Estimates, from a fitted model

For each compound: ML-estimated temperature of fusion [K]; ML-estimated formation enthalpy [eV/atom]; ML-estimated average volume per atom [Å³/atom]; ML-estimated Debye temperature Θ_D [kelvins]
K2Rb2NdNi2Br11 = 872, -1.61, 32, 145
PdTe6Cl2 = 731, -0.29, 29, 162
YbFe2 = 1359, -0.09, 16.2, 272
Rb6BaRuS6 = 1090, -1.30, 32, 178
Pr3AsPb = 1725, -1.03, 29, 195
LaGe3 = 1374, -0.58, 22, 288
cesium hexabromoselenate = 899, -1.08, 34, 125
TcPd = 1952, -0.06, 14.4, 400
rubidium tetrabromopalladate = 738, -1.41, 37, 131
La3Pb = 1589, -0.52, 34, 161
tetragonal K3Mn2Br7 [I4/mmm, no. 139] = 839, -1.66, 31, 168
Ba2PdCl6 = 965, -2.15, 28, 184
K0.5Cs0.5Cl = 924, -2.28, 35, 176
KTe2Br9 = 540, -0.68, 35, 121
Hf5Si3 = 2824, -0.85, 18.2, 354
K3Si = 673, -0.04, 44, 170
SiGa2 = 584, 0.00, 19.3, 339
cubic LaOs [P213, no. 198] = 1738, -0.14, 24, 174
HfRh2O [Fm-3m] = 2156, -1.51, 13.2, 320
Nb2Fe3Sn = 1729, -0.17, 14.6, 379
GaFe2 = 1352, -0.13, 12.5, 394
EuSn = 1453, -0.81, 31, 196
Ta2TiS7 [C2/m] = 1404, -1.16, 20, 254
BrCl = 219, -0.12, 31, 128
antimony pentafluoride = 374, -2.26, 15.1, 234
Dy4Ge2SO11 = 1841, -3.01, 13.0, 408
K2PtC6O6 = 748, -0.99, 16.1, 242
CsCCl3 = 466, -1.13, 30, 134
Cs3SbI6 = 769, -1.15, 50, 98.6
SrTaFeF10 = 870, -3.33, 14.2, 285
silver bifluoride = 506, -1.38, 12.5, 167
BaGa2(SnS4)2 = 1197, -1.01, 26, 236